Estimates, from a fitted model

# ML-estimated ΔH_f [eV per atom]; ML-estimated melting point [kelvin]; ML-estimated shear modulus μ [GPa]; ML-estimated Debye temperature [kelvin]; ML-estimated atomic volume [Å³]
AlCa₂, -0.24, 1034, 18.2, 320, 31.0
Cl4NaPr (space group P-6), -2.53, 867, 12.7, 228, 25.7
MgGe2, -0.12, 896, 27.1, 302, 21.4
tetragonal Si₀.₀₇₄Ge₀.₆₆₆V₀.₂₁O₂ (space group P4₂/mnm), -2.11, 1402, 108, 700, 9.93
Ir₇Ni₇Sm₃, -0.39, 1836, 69, 280, 15.70
Sr2SiSe4, -1.61, 1435, 17.6, 214, 28.0
PtCs₂NaCl₆, -1.65, 803, 9.1, 161, 28.4
SmIO, -2.99, 1731, 23.5, 202, 24.8
GeIr₄Se₈, -0.41, 1512, 50, 251, 19.32
CsIO, -1.36, 716, 6.5, 114, 34.6
Al₃Ta₅, -0.27, 2226, 93, 323, 16.86
Ga₃V, -0.18, 1230, 81, 436, 15.07
SiNi₄, -0.37, 1494, 78, 415, 10.75
In25FeO39, -1.88, 1982, 63, 421, 12.80
BiMg₂LaH₁₀, -0.22, 739, 23.5, 326, 11.88
Bi₂SeS₆, -0.23, 830, 17.2, 188, 23.9
Ti₂Ba₉S₁₃, -2.20, 1694, 24.4, 240, 28.2
BrF, -0.58, 250, 6.0, 144, 21.9
SnS₁.₉Te₀.₁, -0.50, 998, 20.4, 226, 23.5
orthorhombic NiTm₂O₄ (space group Pnma), -3.13, 2291, 78, 389, 11.85
Tl3NaTe2, -0.45, 777, 9.6, 110, 31.7
CoAu, 0.10, 1388, 53, 249, 14.13
FeH8SeO8, -1.09, 525, 15.4, 373, 9.45
AlSe2, -0.86, 1093, 13.4, 206, 25.7